Q: What does ML-r2SCAN meta-GGA give for B$_2$O$_3$-SiO$_2$-GeO$_2$-Na$_2$O glass (molar ratio 26.5:40.8:23.1:9.5) (remark: a learned potential made the glass)?
A: The static dielectric constant is 4.81.

Task: estimate the ML-r²SCAN+rVV10 result for tetragonal YRuBi$_2$ (space group No. 139).
Answer: plasma frequency ω$_p$ 4.45 eV

Task: estimate the ML-r²SCAN+rVV10 result for the monoclinic P$_2$Te$_3$(1 0 0) surface (space group No. 12) (from the bulk band edges).
Answer: ionization potential (IP) 4.77 eV

Q: What does ML-r2SCAN meta-GGA give for Ca2Zr9Sc9Zn4 (space group P4mm)?
A: The plasma frequency ω$_p$ is 2.05 eV.

Q: What does ML-r2SCAN meta-GGA give for the (012) surface of BaSrFe4Si2 (space group Pmmn)?
A: The work function is 3.09 eV.

Q: What does ML-r²SCAN with HSE06's shift give for amorphous Te59La41 oxynitride with 33% N (remark: a learned potential made the glass; this method failed a lab check)?
A: The estimated optical band gap (Tauc) is 2.98 eV.

Task: estimate the ML-r2SCAN meta-GGA result for sulfur in copper at 800 K.
Answer: segregation free energy at grain boundaries (ΔF$_{seg}$) -0.94 eV

Q: What does ML-r²SCAN+rVV10 with HSE06 band edges give for the Cmcm Ta$_3$N$_5$(001)/R-3c TeO$_3$(0001) interface, coincidence cell 3?
A: The valence-band edge of Ta$_3$N$_5$ above that of TeO$_3$ is 2.21 eV.

Task: estimate the ML-r²SCAN with HSE06 band edges result for the point defect V$_\text{Rb}$ in triclinic RbBi$_3$O$_2$(PO$_4$)$_2$ (space group No. 1) (remark: further charges may be stable).
Answer: (-/0) charge transition level above the VBM 0.93 eV

Q: What does ML-r2SCAN meta-GGA give for hexagonal Mg$_3$Ag$_{14}$HgS$_{11}$ (space group No. 194)?
A: The high-frequency relative permittivity is 7.85.

Task: estimate the ML-r²SCAN+rVV10 with HSE06 band edges result for Sc(0001)/Y$_2$Si$_2$O$_7$(110) (thortveitite type).
Answer: Schottky barrier to the conduction band 1.39 eV

Q: What does an ML model of a dielectric-dependent hybrid + spin-orbit coupling give for a La$_{0.5}$Bi$_{0.5}$Ga$_{0.75}$In$_{0.25}$O$_3$/AgTaO$_3$ heterostructure (substrate: K$_{0.5}$Ag$_{0.5}$Ta$_{0.75}$Sb$_{0.25}$O$_3$(001)) (remark: this method failed a lab check)?
A: The conduction-band edge of AgTaO$_3$ above that of La$_{0.5}$Bi$_{0.5}$Ga$_{0.75}$In$_{0.25}$O$_3$ is -0.77 eV.